Properties predicted by machine learning for materials that may not exist (not simulated directly):

When the IrTe2/Si(110) contact, with interfacial P is calculated with ML-r2SCAN with HSE06 band edges (remark: this method failed a lab check), the Ec − EF at the interface is 0.43 eV. When the AuIn2/InAlAs2(001) contact is calculated with ML-r2SCAN with HSE06 band edges (remark: this method failed a lab check), the Ec − EF at the interface is 0.71 eV. We ran ML-r2SCAN with HSE06 band edges on the PtAl2/ZnO(0001) contact (remark: this method failed a lab check) and found that its Ec − EF at the interface is -0.84 eV. When the ErH2/F-terminated diamond(001) contact is calculated with ML-r2SCAN with HSE06 band edges (remark: this method failed a lab check; 4f levels left out), the Ec − EF at the interface is 0.43 eV. When NbCrN on 4H-SiC(000-1) is calculated with ML-r2SCAN with HSE06 band edges (remark: this method failed a lab check), the Ec − EF at the interface is 1.49 eV. When the Zr3In/Si(110) contact, with interfacial Ir is calculated with ML-r2SCAN with HSE06 band edges (remark: this method failed a lab check), the Ec − EF at the interface is 0.41 eV. When the GdB6/AlGaN2(000-1) contact is calculated with ML-r2SCAN with HSE06 band edges (remark: this method failed a lab check; 4f levels left out), the Ec − EF at the interface is 1.48 eV. We ran ML-r2SCAN with HSE06 band edges on the ZrMo2/In2AsP(110) contact (remark: this method failed a lab check) and found that its Ec − EF at the interface is -0.08 eV.